ML-r²SCAN+rVV10 gives amorphous Al57Pb34Si9 oxide (remark: a learned potential made the glass) a dens. of 5.2 g cm⁻³.

ML-DFT (r2SCAN) gives amorphous Si15Sb6Se52Te27 (remark: a learned potential made the glass) a static dielectric constant ε0 of 14.